Si3H3LiMnS6 (P213)
functional: ML-r2SCAN+U+rVV10
bulk modulus: 21 GPa

Zr2ON2 (I4/mmm), oxygen-site hydrogen
functional: ML-HSE06
remark: further charges may be stable
transition level above valence band (+1/0): 2.5 eV

Ag2BeGeS4 (I-4)
functional: ML-evGW0
predicted band gap: 3.0 eV

Cu (Fm-3m), dilute Mn solute
functional: ML-r2SCAN
heat of solution from its element: 0.2 eV

La3Fe2Cu (Pnma)
functional: ML-r2SCAN
formation energy: 0.1 eV/atom

Pd4Ge(C6H4O2N)(C6H4O3N)3·4H2O (P1)
functional: ML-r2SCAN+D4
bulk modulus: 17 GPa

Ag2InAlTe4 (I-4)
functional: ML-r2SCAN+rVV10
electron effective mass: 0.12 m_e

Ge2Se3S (P2), selenium-site nitrogen, at the allowed chemical potentials that minimize its formation energy
functional: ML-r2SCAN with HSE06 band edges
remark: further charges may be stable
formation energy with Fermi level in mid gap: 2.6 eV

amorphous Ti47Si22Nb19La12 oxide
functional: ML-r2SCAN+rVV10
remark: a learned potential made the glass
density: 4.1 g/cm³

WMoS4 (P-6m2), hydrogen interstitial
functional: ML-HSE06
remark: further charges may be stable
transition level above valence band (0/-1): 1.3 eV

Os2BeSi2 (I4/mmm)
functional: ML-r2SCAN
shear modulus: 153 GPa

amorphous SiO2/HfO2 with an oxide layer of Tm, at 10.9×10¹⁴ cations/cm²
functional: ML-r2SCAN
remark: a learned potential made the glass; this method failed a lab check; the HfO2 is largely crystalline
threshold shift: -0.24 V

GaAl3P4 (P-43m), phosphorus-site carbon
functional: ML-HSE06
remark: further charges may be stable
transition level above valence band (0/-1): 0.1 eV

S-Ge-Te glass (23 at.% Ge and 10 at.% Te, balance S)
functional: ML-r2SCAN+D3
remark: a learned potential made the glass
predicted gap without tail states: 2.1 eV

Mn3AsO8 (P63mc)
functional: ML-r2SCAN+U
plasma frequency: 1.1 eV

Al5O6(AsO4) (P-1), (132)-oriented surface
functional: ML-r2SCAN
ionization potential: 7.5 eV